Machine-learning estimates (not first-principles results).

Calculations on W3NSi in Cmcm with ML-r2SCAN yield a quasi-static Q<sub>LSPR</sub> (−ε<sub>1</sub>/ε<sub>2</sub>) at 633 nm of 0.06. With ML-r2SCAN, we obtain for Ba3LaAl12Ag5 in Cm a quasi-static Q<sub>LSPR</sub> (−ε<sub>1</sub>/ε<sub>2</sub>) at 633 nm of 0.10. Calculations on Sc<sub>8</sub>OTe<sub>4</sub>S<sub>3</sub> in R-3m, no. 166 with ML-r2SCAN yield a quasi-static Q<sub>LSPR</sub> (−ε<sub>1</sub>/ε<sub>2</sub>) at 633 nm of 0.04. Calculations on SnMg<sub>2</sub>Ca<sub>5</sub> in I4/mcm, no. 140 with ML-r2SCAN yield a quasi-static Q<sub>LSPR</sub> (−ε<sub>1</sub>/ε<sub>2</sub>) at 633 nm of 0.76. Calculations on RhNiSr<sub>4</sub> in C2/c, no. 15 with ML-r2SCAN yield a quasi-static Q<sub>LSPR</sub> (−ε<sub>1</sub>/ε<sub>2</sub>) at 633 nm of 0.22. Calculations on Ga<sub>6</sub>Ni<sub>6</sub>Mn in P6/mmm, no. 191 with ML-r2SCAN yield a quasi-static Q<sub>LSPR</sub> (−ε<sub>1</sub>/ε<sub>2</sub>) at 633 nm of 0.23. With ML-r2SCAN, we obtain for TaPt3 in Pmmn a quasi-static Q<sub>LSPR</sub> (−ε<sub>1</sub>/ε<sub>2</sub>) at 633 nm of 0.00. Calculations on Si<sub>2</sub>TeSe in R-3m, no. 166 with ML-r2SCAN+rVV10 yield a quasi-static Q<sub>LSPR</sub> (−ε<sub>1</sub>/ε<sub>2</sub>) at 633 nm of 0.17. With ML-r2SCAN, we obtain for Au<sub>9</sub>Ni<sub>4</sub>Cu<sub>3</sub>Ga<sub>15</sub>Y<sub>8</sub> in Fmm2, no. 42 a quasi-static Q<sub>LSPR</sub> (−ε<sub>1</sub>/ε<sub>2</sub>) at 633 nm of 0.27. With ML-r2SCAN, we obtain for TaTiGe<sub>4</sub>Mo<sub>27</sub> in Cm, no. 8 a quasi-static Q<sub>LSPR</sub> (−ε<sub>1</sub>/ε<sub>2</sub>) at 633 nm of 0.00. Calculations on AuPd<sub>2</sub>Ca<sub>3</sub> in P4/mmm, no. 123 with ML-r2SCAN yield a quasi-static Q<sub>LSPR</sub> (−ε<sub>1</sub>/ε<sub>2</sub>) at 633 nm of 1.53. With ML-r2SCAN, we obtain for SnCuRhHf in F-43m, no. 216 a quasi-static Q<sub>LSPR</sub> (−ε<sub>1</sub>/ε<sub>2</sub>) at 633 nm of 0.08.